Estimates for ideal, clean interfaces

When NaErS2(0001) [R-3m] with a Nd2O2Se(0001) [P-3m1] overlayer is calculated with surrogate r2SCAN+rVV10, the work of separation is 0.53 J/m².